crystal & functional & remark & gate electrode EWF [eV] \\
\hline
NiSn on an a-Al$_{2}$O$_{3}$ substrate & ML-DFT-r2SCAN & a learned potential made the glass; this method failed a lab check & 4.4 \\